Properties predicted by machine learning.

Calculations on cubic InAs(110) with a HfO2(110) (Pca21) overlayer with ML-r²SCAN+rVV10 with HSE06 band edges yield a valence band discontinuity ΔEv (positive if higher in HfO2) of -3.09 eV.
Calculations on CdO(100) (F-43m) with a tetragonal Ba2HfS4(001) overlayer with ML-r²SCAN+rVV10 with HSE06 band edges yield a valence band discontinuity ΔEv (positive if higher in Ba2HfS4) of 0.38 eV.
With ML-r²SCAN+rVV10 with HSE06 band edges, we obtain for P-3m1 SrMg2Bi2(10-11) on C2/m BaBiO3(111) a valence band discontinuity ΔEv (positive if higher in SrMg2Bi2) of 0.97 eV.
Calculations on cubic InP(110) with an orthorhombic CrSBr(001) overlayer with ML-r²SCAN+rVV10 with HSE06 band edges yield a valence band discontinuity ΔEv (positive if higher in CrSBr) of -1.20 eV.
Calculations on Fm-3m Li3Sb(110) on I-42d AgInS2(110) with ML-r²SCAN+rVV10 with HSE06 band edges yield a valence band discontinuity ΔEv (positive if higher in Li3Sb) of 1.49 eV.
With ML-r²SCAN+rVV10 with HSE06 band edges, we obtain for P-3m1 CaO2H2(0001) on I4/mmm Ba2ZrO4(001) a valence band discontinuity ΔEv (positive if higher in CaO2H2) of -1.51 eV.
Calculations on rhombohedral RbLaO2(0001) with a cubic NaBr(110) overlayer, lattice match 3 with ML-r²SCAN+rVV10 with HSE06 band edges yield a valence band discontinuity ΔEv (positive if higher in NaBr) of -4.34 eV.
Calculations on Fm-3m CaS(100) on Fd-3m MgAl2O4(111), fit 2 with ML-r²SCAN+rVV10 with HSE06 band edges yield a valence band discontinuity ΔEv (positive if higher in CaS) of 1.57 eV.